A fitted model's guesses for known or invented materials

Crystal & Symmetry & Case & Functional & Migration energy barrier [eV] \\
\hline
Nb2Ru5GeB2 & P4/mbm & vacancy-mediated B self-diffusion, path: the easiest & ML-r²SCAN on a learned potential's paths & 3.28 \\
Ho2Cd8Te7S4 & Cm & interstitial Cd (Cd_i) diffusion, ion charge: 2, path: the easiest & ML-r²SCAN+rVV10 on a learned potential's paths & 0.45 \\